# Neural-network predictions for known or invented materials

[ML-HSE06 + spin-orbit coupling] Si0.78125Ge0.125Sn0.09375/AlAs0.4375P0.5625 on Si0.5Ge0.5(001) (remark: this method failed a lab check): CBO (second layer − the first layer) = 0.0 eV
[ML-r²SCAN+rVV10] film of tetragonal Cu2CdSnS4(001) on hexagonal Co(0001) (remark: this method failed a lab check): interfacial work of separation = 1.8 J/m²
[ML-HSE06 hybrid DFT] KAg16Hg6RuSi8O32 in C2: estimated band gap = 1.3 eV
[ML-HSE06 hybrid DFT] CsTi3N5O in I-4: estimated band gap = 1.6 eV
[ML-r2SCAN meta-GGA] Mn5Cu3 in P4/mmm: formation energy from the elements = 0.0 eV atom⁻¹
[ML-r2SCAN meta-GGA] LaScMg6 in P4/mmm: formation energy from the elements = -0.1 eV atom⁻¹
[ML-r²SCAN+rVV10 with HSE06 band edges] orthorhombic Pb2OClF(001)/cubic AlAs(111)B heterojunction, lattice match 2: VBO (film − the substrate) = -2.0 eV
[ML-r2SCAN meta-GGA] TiSb on Ge(001): interfacial energy σ = 0.7 J/m²
[ML-r²SCAN+U] NaV2O4 in Imma, for T = 300 K: isotope-pure lattice thermal conductivity (LTC) = 7 W/m·K
[ML-r²SCAN+U] NaMo2AsP2O12 in P4/n, for T = 300 K: isotope-pure lattice thermal conductivity (LTC) = 2.3 W/m·K
[ML-r2SCAN meta-GGA] Cr3Tc2C4 in P63/mmc: estimated band gap = 0.0 eV
[ML-r2SCAN meta-GGA] AgAcSiO4 in P21/m: mh* = 3.0 m_e